Estimates, from a fitted model

# ML-estimated volume per atom [Å³]; ML-estimated Debye temperature θ_D [K]
AgCeMnO₄ [#129] 12.99 341
LaAlGeO5 12.54 497
MoTe2Br12 33.2 121
KNaV₂S₆ 23.1 223
SmCuGe 19.88 310
Na7Si6AuSNCl3 21.8 295
Cd₁₃Pt₁₀H₁₂O₃₄F₁₀ 11.74 271
SbH9Ge3OF4 13.02 201